Machine-learning estimates for known or invented materials (not first-principles results).

When BaLaZnRuO₆ (space group P1, triclinic) is calculated with ML-HSE06, the optical index n is 2.30. We ran ML-r2SCAN+U shifted to the HSE06 gap on Cd₆OF₁₁ (space group P1, triclinic) and found that its threshold energy for direct absorption of 10 per micrometer is 4.80 eV. When YPt₃Ga₄ (space group P4/mmm, tetragonal) is calculated with ML-r2SCAN, the longitudinal acoustic velocity is 3.84 km s⁻¹. When ScAs(100) (Fm3̄m) deposited on Nb₃Au(110) (Pm3̄n), coincidence cell 4 is calculated with ML-r2SCAN+rVV10, the contact potential difference Φ(ScAs) − Φ(Nb₃Au) is 0.16 eV. When KHoTe₂ (space group Cmmm, orthorhombic) is calculated with ML-r2SCAN+rVV10, the single-crystal elastic constant C11 is 63 GPa. We ran ML-r2SCAN on Sc₄CuRu₃ (space group Pmm2, orthorhombic) and found that its localized surface plasmon resonance quality factor −ε1/ε2 at 633 nm is 0.10. When ZrPdAl₅ (space group C222, orthorhombic) is calculated with ML-r2SCAN, the single-crystal elastic constant C33 is 205 GPa. We ran ML-r2SCAN on Zn4Ga5Fe3Ag (space group P4/mmm) and found that its daylight transmission at 10 nm thickness is 16.1 %.